Machine-learning estimates, not calculations

- Pm-3n Nb3Sn(100) on Immm LiC(011): ML-predicted r²SCAN+rVV10 (remark: this method failed a lab check: work of separation) work of separation 1.5 J/m²
- SrPd2(111) (Fd-3m)/SmRh(111) (Pm-3m) junction: ML-predicted r²SCAN+rVV10 work of separation 2.6 J/m²
- ThGe(100) (Fm-3m)/SrSi6N8(100) (Imm2) junction: ML-predicted r²SCAN+rVV10 (remark: this method failed a lab check: work of separation) work of separation 1.9 J/m²
- CuAl(11-2) (C2/m)/FeSn(20-21) (P6/mmm) junction: ML-predicted r²SCAN+rVV10 work of separation 2.3 J/m²
- Sc(0001) on LaGaO3(120) (orthorhombic perovskite structure): ML-predicted r²SCAN+rVV10 (remark: this method failed a lab check: a work of adhesion's change between two substrates) work of separation 3.1 J/m²
- Cu2GeTe3(010) (Imm2)/HoRh(110) (Pm-3m) junction: ML-predicted r²SCAN+rVV10 work of separation 1.8 J/m²
- CaAg(001) (Cmcm)/YSi(001) (Cmcm) junction: ML-predicted r²SCAN+rVV10 work of separation 1.4 J/m²
- Pm-3n V3Sn(110) on Fd-3m LiZn(110): ML-predicted r²SCAN+rVV10 work of separation 2.9 J/m²
- Rh(111) deposited on WC-terminated W2C(110): ML-predicted r²SCAN+rVV10 (remark: this method has passed no lab check, and failed one on pairs that react) work of separation 4.8 J/m²
- Pm-3m LiTl(110) on Pm-3m ScPd3(110): ML-predicted r²SCAN+rVV10 work of separation 2.6 J/m²
- Ta2Se3(10-1) (P21/m)/Ba3MgNb2O9(11-20) (P-3m1) junction: ML-predicted r²SCAN+rVV10 (remark: this method failed a lab check: work of separation) work of separation 1 J/m²
- TaAs(103) (I41md)/ZrO2(110) (Fm-3m) junction: ML-predicted r²SCAN+rVV10 (remark: this method failed a lab check: work of separation) work of separation 1.2 J/m²
- Au(110) (Fm-3m)/Hf5Al3N(10-10) (P63/mcm) junction: ML-predicted r²SCAN+rVV10 work of separation 3.6 J/m²
- ZrN(100) (Fm-3m)/Ag2BaSnSe4(001) (I222) junction: ML-predicted r²SCAN+rVV10 (remark: this method failed a lab check: work of separation) work of separation 1.2 J/m²
- Pm-3m ZrRh3(110) on R-3m NaInSe2(10-14): ML-predicted r²SCAN+rVV10 (remark: this method failed a lab check: work of separation) work of separation 2 J/m²
- RuO2(101) (P42/mnm)/LaH2(111) (Fm-3m) junction: ML-predicted r²SCAN+rVV10 work of separation 3.8 J/m²
- Fm-3m Ag(111) on Pm-3n Mo3Ge(110): ML-predicted r²SCAN+rVV10 work of separation 2.9 J/m²
- Im-3m Ir3Ge7(110) on Im-3m Cs(110): ML-predicted r²SCAN+rVV10 work of separation 1.2 J/m²
- I4/mmm NbPd3(112) on Fm-3m Co(111): ML-predicted r²SCAN+rVV10 work of separation 3.9 J/m²
- Cd(0001) on NaCl(110) (rock salt structure): ML-predicted r²SCAN+rVV10 (remark: this method failed a lab check: a work of adhesion's change between two substrates) work of separation 0.3 J/m²
- Pm-3m YbHg(111) on P6/mmm YCo5(11-21): ML-predicted r²SCAN+rVV10 work of separation 2.7 J/m²
- P2/c GdTaO4(001) on P-31m BaSb2O6(10-12): ML-predicted r²SCAN+rVV10 work of separation 1.6 J/m²
- Zr3Ge(100) (P42/n)/Al(100) (Fm-3m) junction: ML-predicted r²SCAN+rVV10 work of separation 3.2 J/m²
- P6/mmm VB2(10-12) on Fm-3m NdSe(100): ML-predicted r²SCAN+rVV10 work of separation 2.4 J/m²
- Ti2GaN(10-10) (P63/mmc)/Zr3AlN(010) (Cmcm) junction: ML-predicted r²SCAN+rVV10 work of separation 2.1 J/m²
- Co(100) (Fm-3m)/Cu3TaS4(100) (P-43m) junction: ML-predicted r²SCAN+rVV10 (remark: this method failed a lab check: work of separation) work of separation 1.9 J/m²
- BaTe(100) (Fm-3m)/ZnO(10-10) (P63mc) junction: ML-predicted r²SCAN+rVV10 work of separation 1.4 J/m²
- YGe3(010) (Cmcm)/Cr2AlC(10-10) (P63/mmc) junction: ML-predicted r²SCAN+rVV10 work of separation 2 J/m²
- Sc3InN(100) (Pm-3m)/Ta4N5(100) (I4/m) junction: ML-predicted r²SCAN+rVV10 work of separation 3.7 J/m²
- Ta(110) (Im-3m)/CoSn2(100) (I4/mcm) junction: ML-predicted r²SCAN+rVV10 work of separation 2.8 J/m²
- ScPt3(111) (Pm-3m)/Zr(10-11) (P63/mmc) junction: ML-predicted r²SCAN+rVV10 work of separation 4.4 J/m²
- P6/mmm ZrB2(11-20) on P4/nmm BaHI(001): ML-predicted r²SCAN+rVV10 (remark: this method failed a lab check: work of separation) work of separation 0.5 J/m²